A fitted model's guesses for possibly hypothetical materials.

Within ML-r2SCAN+rVV10, bilayer LiOH (remark: this method failed a lab check) is found to have a separation work of 0.307 J/m2. Within ML-r2SCAN+rVV10, bilayer IrNiTe<sub>4</sub> (remark: this method failed a lab check) is found to have a separation work of 0.747 J/m2.